{"formula": "Cd₁₂Zn₄Te₁₅Se", "sg": "R3m", "xc": "ML-HSEsol", "energy of formation [eV/atom]": -0.55}
{"formula": "PtGa₃Ge₃", "sg": "C2/m", "xc": "ML-r2SCAN", "energy of formation [eV/atom]": -0.11}
{"formula": "CaKH₃", "sg": "P4₁", "xc": "ML-r2SCAN", "energy of formation [eV/atom]": -0.46}
{"formula": "Gd₇Ge₁₆TaO₃₂", "sg": "P2", "xc": "ML-r²SCAN+U", "energy of formation [eV/atom]": -2.31}
{"formula": "Ga₂Ca₅P₆", "sg": "Pbam", "xc": "ML-r2SCAN", "energy of formation [eV/atom]": -1.12}
{"formula": "Be2GeSi5As4", "sg": "Cm", "xc": "ML-r2SCAN", "energy of formation [eV/atom]": -0.14}
{"formula": "NbNi12Ge3", "sg": "I4/mmm", "xc": "ML-r2SCAN", "energy of formation [eV/atom]": -0.24}
{"formula": "BeSm₂O₄", "sg": "Pna2₁", "xc": "ML-HSEsol", "energy of formation [eV/atom]": -3.40}